CoScO3 (Pnma); ML-r2SCAN+U; mean atomic volume: 9.34 Å³ per atom
Rh2PdSn4 (R-3m); ML-r2SCAN meta-GGA; stiffness coefficient c12: 109 GPa